| Crystal | Symmetry | Case | Method | Result |
|---|---|---|---|---|
| LaZnAsO | R-3m, No. 166 | 300 K | ML-r2SCAN meta-GGA | isotopically pure lattice thermal conductivity 6.7 W/(m K) |
| Nd(IO3)3 | P21/c | temperature: 300 | ML-r2SCAN meta-GGA | mean lattice thermal conductivity with one isotope of each element at 300 K by the Boltzmann equation in r2SCAN 1.22 W/(m K) |